Output of a DFT surrogate for known or invented materials (not first-principles results)

formula & method & result \\
\hline
In$_{0.0625}$Al$_{0.0625}$Ga$_{0.875}$P/HgZnS (31.25% Hg) heterostructure, coherently strained to (001)-oriented InP & ML-HSE06 + SOC & estimated energy gap of In$_{0.0625}$Al$_{0.0625}$Ga$_{0.875}$P 0.94 eV \\
GaAsP (56.25% P)/ZnSe heterostructure, coherently strained to (110)-oriented ZnSe & ML-HSE06 + SOC & estimated energy gap of GaAs$_{0.4375}$P$_{0.5625}$ 1.68 eV \\
AlGaSb (37.5% Al)/AlP heterostructure, coherently strained to (001)-oriented GaAs & ML-HSE06 + SOC & estimated energy gap of Al$_{0.375}$Ga$_{0.625}$Sb 0.56 eV \\
Cd0.125Zn0.875O/Mg0.0625Zn0.9375O on GaN(10−10) & ML-HSE06 + SOC & estimated energy gap of Cd$_{0.125}$Zn$_{0.875}$O 2.12 eV \\
CdMgTe (37.5% Cd)/CdSeTe (43.75% Te) heterostructure, coherently strained to (001)-oriented CdTe & ML-HSE06 + SOC & estimated energy gap of Cd$_{0.375}$Mg$_{0.625}$Te 2.26 eV \\
GaAs0.625P0.375/AlP0.625Sb0.375 on Si0.25Ge0.75(001) & ML-HSE06 + SOC & estimated energy gap of GaAs$_{0.625}$P$_{0.375}$ 1.62 eV \\
Al$_{0.125}$Ga$_{0.875}$As$_{0.875}$Sb$_{0.125}$/AlGaAs (81.25% Al) heterostructure, coherently strained to (001)-oriented AlP & ML-HSE06 + SOC & estimated energy gap of Al$_{0.125}$Ga$_{0.875}$As$_{0.875}$Sb$_{0.125}$ 1.25 eV \\
In$_{0.4375}$Ga$_{0.5625}$As$_{0.125}$P$_{0.875}$/AlGaAs (81.25% Al) heterostructure, coherently strained to (110)-oriented GaAs & ML-HSE06 + SOC & estimated energy gap of In$_{0.4375}$Ga$_{0.5625}$As$_{0.125}$P$_{0.875}$ 1.83 eV \\
In$_{0.125}$Al$_{0.375}$Ga$_{0.5}$P/GaAsP (12.5% P) heterostructure, coherently strained to (001)-oriented AlAs & ML-HSE06 + SOC & estimated energy gap of In$_{0.125}$Al$_{0.375}$Ga$_{0.5}$P 1.84 eV \\
InGaAs (25% In)/AlGaAs (68.75% Al) heterostructure, coherently strained to (110)-oriented Ge & ML-HSE06 + SOC & estimated energy gap of In$_{0.25}$Ga$_{0.75}$As 0.98 eV \\
GaSb/Al0.0625Ga0.9375As0.0625Sb0.9375 on InP(001) & ML-HSE06 + SOC & estimated energy gap of GaSb 0.66 eV \\
InAlP (37.5% In)/In$_{0.3125}$Al$_{0.3125}$Ga$_{0.375}$As heterostructure, coherently strained to (001)-oriented GaAs & ML-HSE06 + SOC & estimated energy gap of In$_{0.375}$Al$_{0.625}$P 2.15 eV \\